Task: estimate the ML-r2SCAN result for CCrGeMn2 (No. 140).
Answer: orientation-averaged linear expansion coefficient α(300 K) 12.1 ×10⁻⁶ K⁻¹

Task: estimate the ML-r2SCAN+rVV10 result for Br4Ge10H20O3 (No. 1).
Answer: CBM effective mass 1.53 m₀

Q: What does ML-r2SCAN give for Cr3O20Sn3Ti6 (No. 99)?
A: The bulk modulus is 176 GPa.

Task: estimate the ML-r2SCAN result for a-(Si0.7Hf0.3)O2 (remark: a learned potential made the glass).
Answer: zero-frequency dielectric constant 6.33

Task: estimate the ML-r2SCAN+U result for Cu2Mn5O13Sr2Zn2 (No. 89).
Answer: predicted bandgap 0.38 eV

Task: estimate the ML-r2SCAN result for Ni2PtSc3Zn3 (No. 189).
Answer: shear modulus μ 33.5 GPa

Task: estimate the ML-r2SCAN result for YGa6/beryllium telluride (110).
Answer: interface energy E_int -0.07 J m-2

Task: estimate the ML-r2SCAN+rVV10 with HSE06 band edges result for Pm-3m TlBr(110) on R-3m LiRhO2(10-14).
Answer: valence band offset E_v(film) − E_v(substrate) -0.51 eV

Task: estimate the ML-r2SCAN+U and HSE06 result for FeLa2O6V (No. 14).
Answer: electronic dielectric constant 5.30

Task: estimate the ML-r2SCAN result for a film of Sn3Pt on a-HfO2 (remark: a learned potential made the glass; this method failed a lab check).
Answer: Φ_m,eff 4.29 eV

Task: estimate the ML-r2SCAN with HSE06 band edges result for nitrogen replacing sulfur (N_S) in As4CdGa4S (No. 160) (in the growth that favours it most) (remark: further charges may be stable).
Answer: defect formation energy at mid-gap 1.33 eV

Q: What does ML-r2SCAN give for AuC2Hf4S (No. 187)?
A: The bulk modulus is 171 GPa.